Neural-network predictions.

Ta3Ti9Nb12TcW4 (Pm) was studied in ML-r²SCAN, where its reflectivity at 650 nm equals 57.9 %.
Within ML-r²SCAN, orthorhombic RuCuAuIn (No. 47) is found to have a reflectivity at 650 nm of 50.1 %.
Within ML-r²SCAN, triclinic Mn₃V₃CrCo₂Ni₃ (No. 1) is found to have a reflectivity at 650 nm of 58.6 %.
Within ML-r²SCAN, triclinic Ca₄Mg₂Sc₆Fe₃Pd₂Pt₅ (No. 1) is found to have a reflectivity at 650 nm of 55.5 %.
Within ML-r²SCAN, tetragonal Ti₅SrIn₄ (No. 123) is found to have a reflectivity at 650 nm of 50.7 %.
Within ML-r²SCAN, orthorhombic Al₂TiGe (No. 63) is found to have a reflectivity at 650 nm of 58.6 %.
Within ML-r²SCAN, monoclinic Y₁₅Si₈Sn₁₂Pd₈Pt₁₂ (No. 6) is found to have a reflectivity at 650 nm of 48.8 %.
Within ML-r²SCAN, orthorhombic Sr₈NbCu₃Pd₃Au (No. 25) is found to have a reflectivity at 650 nm of 54.3 %.
Within ML-r2SCAN+rVV10, orthorhombic La₂TiZn₂SiSb₂ (No. 38) is found to have a reflectivity at 650 nm of 47.3 %.
Within ML-r2SCAN+rVV10, monoclinic PdInTe₄ (No. 10) is found to have a reflectivity at 650 nm of 67.5 %.
AlFe3Ni14 (P-31m) was studied in ML-r²SCAN, where its reflectivity at 650 nm equals 67.0 %.
Within ML-r²SCAN, trigonal Ba₃Bi₂Ga₄Zn₂ (No. 164) is found to have a reflectivity at 650 nm of 49.0 %.
orthorhombic V₂Pd₅Ir (No. 38) was studied in ML-r²SCAN, where its reflectivity at 650 nm equals 65.5 %.
Within ML-r²SCAN, monoclinic ZnIn₆Sr₂ (No. 12) is found to have a reflectivity at 650 nm of 70.9 %.
LiCu7Ni3Ag3N12 (P-1) was studied in ML-r²SCAN, where its reflectivity at 650 nm equals 44.5 %.
Within ML-r²SCAN, tetragonal Hf₄BN₃ (No. 139) is found to have a reflectivity at 650 nm of 51.6 %.
tetragonal Sr₇Ti₇Al₇Ga₄Cu₁₅ (No. 119) was studied in ML-r²SCAN, where its reflectivity at 650 nm equals 54.8 %.
Within ML-r²SCAN, orthorhombic In₆CoPt₂ (No. 38) is found to have a reflectivity at 650 nm of 60.4 %.
Within ML-r²SCAN, cubic W₆Rh₆C (No. 227) is found to have a reflectivity at 650 nm of 66.0 %.
rhombohedral Sc₂NiAg₃ (No. 166) was studied in ML-r²SCAN, where its reflectivity at 650 nm equals 58.5 %.
Within ML-r²SCAN, rhombohedral Zr₃TiZn₈ (No. 160) is found to have a reflectivity at 650 nm of 58.9 %.
orthorhombic Y₂MnB₁₀ (No. 55) was studied in ML-r²SCAN, where its reflectivity at 650 nm equals 40.4 %.
trigonal Ti₃₆Be₁₂CoNi₃ (No. 162) was studied in ML-r²SCAN, where its reflectivity at 650 nm equals 57.2 %.
Y2Al4Ni6Sn3 (C2/m) was studied in ML-r²SCAN, where its reflectivity at 650 nm equals 49.7 %.
orthorhombic BaNiPu₂S₄ (No. 63) was studied in ML-r²SCAN, where its reflectivity at 650 nm equals 28.0 %.
Within ML-r²SCAN, LaPtIn5 (P4/mmm) is found to have a reflectivity at 650 nm of 63.6 %.
Within ML-r²SCAN, Sc4Bi2NSe (P-4m2) is found to have a reflectivity at 650 nm of 39.4 %.
Within ML-r²SCAN, Ba2AgGe2 (P4/mbm) is found to have a reflectivity at 650 nm of 41.0 %.
IrRhGe4 (I41/amd) was studied in ML-r²SCAN, where its reflectivity at 650 nm equals 61.0 %.
tetragonal RhPt₂Au₂ (No. 139) was studied in ML-r²SCAN, where its reflectivity at 650 nm equals 72.9 %.
Within ML-r²SCAN, LiTaB3 (R-3m) is found to have a reflectivity at 650 nm of 44.4 %.
tetragonal Pd₄Ag₃Zn (No. 139) was studied in ML-r²SCAN, where its reflectivity at 650 nm equals 60.2 %.